Within ML-r2SCAN+rVV10 shifted to the HSE06 gap, monoclinic C$_{11}$H$_{14}$N$_2$O$_4$S (P2$_1$, #4) is found to have an efficiency of an ideal solar cell 0.5 μm thick by direct absorption of 0.0 %.

monoclinic Tl$_2$Cr$_2$AsS$_6$ (C2/m, #12) was studied in ML-r2SCAN+rVV10 shifted to the HSE06 gap, where its efficiency of an ideal solar cell 0.5 μm thick by direct absorption equals 19.8 %.